Surrogate-model predictions

ML-predicted r2SCAN+rVV10 gives a cubic FeNi₃(110)/cubic iron(110) stack a work of separation per unit area of 4.6 J/m2.
ML-predicted r2SCAN+rVV10 predicts that a hexagonal zinc(0001)/monoclinic Ta₆S(001) stack has a work of separation per unit area of 3.4 J/m2.
ML-predicted r2SCAN+rVV10 predicts that a rhombohedral perovskite LaCuO₃(011̄2)/rhombohedral antimony(0001) stack has a work of separation per unit area of 1.7 J/m2.
ML-predicted r2SCAN+rVV10 predicts that a β-SiB₃(010)/orthorhombic zinc orthostannate (010) [spinel (110)] stack has a work of separation per unit area of 4.1 J/m2.
ML-predicted r2SCAN+rVV10 predicts that a FeB-type titanium monoboride (101)/wurtzite-stannite copper zinc silicon sulfide (010) stack (remark: this method failed a lab check: work of separation) has a work of separation per unit area of 2.5 J/m2.
ML-predicted r2SCAN+rVV10 gives a γ-Mg₂GeO₄(110)/cubic rubidium telluride (110) stack a work of separation per unit area of 1.2 J/m2.
ML-predicted r2SCAN+rVV10 predicts that Pm-3m TmAu(110) on Pmmn Ag3Sn(001) has a work of separation per unit area of 2.1 J/m2.
ML-predicted r2SCAN+rVV10 gives a tetragonal MnGa(001)/rhombohedral diyttrium carbide (0001) stack a work of separation per unit area of 2.7 J/m2.
ML-predicted r2SCAN+rVV10 predicts that a cubic FeCo(110)/monoclinic copper germanium selenide (010) stack (remark: this method failed a lab check: work of separation) has a work of separation per unit area of 2.3 J/m2.
ML-predicted r2SCAN+rVV10 predicts that an orthorhombic tungsten diphosphide (021)/bct indium(001) stack has a work of separation per unit area of 1.3 J/m2.
ML-predicted r2SCAN+rVV10 predicts that P6/mmm ScB2(0001) on P63/mmc Hf2S(0001) has a work of separation per unit area of 7.1 J/m2.
ML-predicted r2SCAN+rVV10 predicts that a 413 MAX phase AlTi₄N₃(0001)/orthorhombic BaAg₂(011) stack has a work of separation per unit area of 2.2 J/m2.
ML-predicted r2SCAN+rVV10 gives P63/mmc Co(10-11) on C2/m MgV2O6(001) (remark: this method failed a lab check: work of separation) a work of separation per unit area of 1.5 J/m2.
ML-predicted r2SCAN+rVV10 predicts that a tetragonal thorium oxysulfide (001)/orthorhombic strontium pyroniobate (010) stack has a work of separation per unit area of 0.7 J/m2.
ML-predicted r2SCAN+rVV10 predicts that P63/mmc NiSb(10-10) on Pnma IrSi(011) has a work of separation per unit area of 1.7 J/m2.
ML-predicted r2SCAN+rVV10 predicts that a hexagonal LaZn₅(0001)/B35 CoSn(0001) stack has a work of separation per unit area of 3.3 J/m2.
ML-predicted r2SCAN+rVV10 gives a rhombohedral KYS₂(101̄4)/tetragonal Cs₂HgO₂(110) stack a work of separation per unit area of 0.6 J/m2.
ML-predicted r2SCAN+rVV10 gives a tetragonal titanium trialuminide (001)/monoclinic hafnium tritelluride (001) stack a work of separation per unit area of 1.7 J/m2.
ML-predicted r2SCAN+rVV10 predicts that a rhombohedral RbNdS₂(101̄4)/rhombohedral RbNdSe₂(101̄4) stack has a work of separation per unit area of 0.9 J/m2.
ML-predicted r2SCAN+rVV10 predicts that a rhombohedral gallium borate (101̄1)/trigonal beryllium fluoride (101̄0) stack has a work of separation per unit area of 1 J/m2.
ML-predicted r2SCAN+rVV10 predicts that a tetragonal TaRu(101)/orthorhombic CaTi₂O₄(021) stack has a work of separation per unit area of 3.5 J/m2.
ML-predicted r2SCAN+rVV10 predicts that the iridium(111)–Mg-terminated aluminium diboride-type magnesium diboride (0001) interface (remark: this method has passed no lab check, and failed one on pairs that react) has an interface separation energy of 3.9 J/m2.
ML-predicted r2SCAN+rVV10 predicts that a Td-TaIrTe₄(001)/rhombohedral Bi₂GeTe₄(0001) stack (remark: this method failed a lab check: work of separation) has a work of separation per unit area of 0.3 J/m2.
ML-predicted r2SCAN+rVV10 gives a rhombohedral TlErS₂(0001)/cubic boron arsenide (111)A stack a work of separation per unit area of 0.3 J/m2.